Output of a DFT surrogate (not first-principles results):

[ML-r2SCAN+rVV10] Ho4Al6Cu3BiS14 (Pmmm), T/K = 300: lattice thermal conductivity at a grain size of 100 nm = 1.31 W/m-K
[ML-r2SCAN+rVV10] Ba3AlS4Br (I4/mmm), T/K = 300: lattice thermal conductivity at a grain size of 100 nm = 0.77 W/m-K